Machine-learning estimates, not calculations

1. Nb(110)/GaPO$_{4}$(01$\bar{1}$2) (berlinite structure) interface: surrogate r2SCAN+rVV10 (remark: this method failed a lab check: a work of adhesion's change between two substrates) work of separation 2.27 J/m²
2. NiSi(001) grown on Rb$_{2}$O(100): surrogate r2SCAN+rVV10 (remark: this method failed a lab check: work of separation) work of separation 0.66 J/m²